crystal, symmetry, system, theory, remark, result
Mg5Se4S, Immm, Li(Mg), ML-r²SCAN with HSE06 band edges, further charges may be stable, acceptor ionization energy (0/-) 0.1 eV
Ba2CoN2, I4/mmm, -, ML-r²SCAN, -, electron band mass 1.7 m₀